Y2Se [P2/m]
functional: ML-r2SCAN+rVV10
predicted electronic band gap: 0.00 eV